Properties predicted by machine learning for possibly hypothetical materials

Calculations on cubic lead selenide (100)/cubic silicon(110), coincidence cell 4 with ML-r²SCAN+rVV10 with HSE06 band edges yield a hole barrier from PbSe into Si of 0.21 eV.

With ML-r²SCAN with HSE06 band edges, we obtain for Tb substituting for Ge in monoclinic BaSr2SiGe2O9 (space group Pc, monoclinic) (at the chemical potential limit most favorable to the defect) (remark: further charges may be stable) a formation energy with the Fermi level at midgap of 1.97 eV.